Estimates, from a fitted model

# ML-estimated direct gap [electron-volts]; ML-estimated thermal conductivity k [W/(m K)]; ML-estimated heat of formation [eV/atom]
PrCsSe2 (R-3m): 3.16 1.6 -1.99
ZnGa5S8 (Fd-3m): 2.87 3.0 -0.92
NdBN2: 3.25 5.0 -1.45
Sn2Ag2Sr3Se8: 1.81 0.56 -1.13
Hg10TeOs3SO12: 1.76 1.2 -0.69
ZrNBr0.1Cl0.9: 3.20 5.8 -2.06
Eu4H2SeS: 1.40 2.2 -1.54
OsNa13O6: 2.04 3.2 -1.27
Ag3Gd2KTe5: 1.26 0.60 -0.98
Ba2GaSbO6: 3.05 5.7 -2.55
ScHf3O10: 5.02 3.5 -3.27
As0.95Sn0.05 (Fd-3m): 1.08 2.6 0.02
HfSe1.59S0.41: 1.85 4.7 -1.55
Cs2AgPrBr1.78I4.22: 3.32 0.25 -1.62
ScCsS2: 3.46 1.8 -2.01
SmTl3S3: 1.81 0.61 -1.06
CuVSrSe3: 1.05 1.2 -1.16
LiGdS2 (R-3m): 3.29 2.1 -2.07
AgIn0.93Sn0.07O2: 2.90 4.0 -1.25
Hf3Er4Si2O16: 6.18 2.5 -3.74
Sr3Pr0.6Sb1.4S6: 2.65 0.77 -1.72
NiSc2S4: 1.46 2.6 -1.67
TaKS3: 1.21 1.2 -1.27
BaCl11Cs3Ni2Pd: 2.97 0.56 -1.73
CdSeMoO6: 4.35 1.6 -1.50
GeS0.82Se0.18: 1.50 1.4 -0.33
Zr0.9Hf0.1NCl: 3.25 5.4 -2.09
Sr4SbC2N7: 3.53 1.9 -0.85
MgHoCuSe3: 2.09 1.2 -1.43
IrGe3P3: 1.61 10 -0.44
K1.5Na0.5AgSb: 1.52 0.8 -0.41
SnS0.42Se0.58: 1.07 1.1 -0.49